Machine-learning estimates, not calculations

With surrogate HSE06, we obtain for a nearest-neighbor pair of a tungsten atom occupying a zinc site and barium substituting for zinc in crystalline InGaZnO4, with Ga and Zn ordered in rows (remark: shallow levels aren't counted) a ε(+4/+3) above the valence band maximum of 1.6 eV. With estimated HSE06, we obtain for O on C's site next to Sb on C's site in 3C-SiC (remark: shallow levels aren't counted) a transition level for +3/+1 relative to the VBM of 1.11 eV.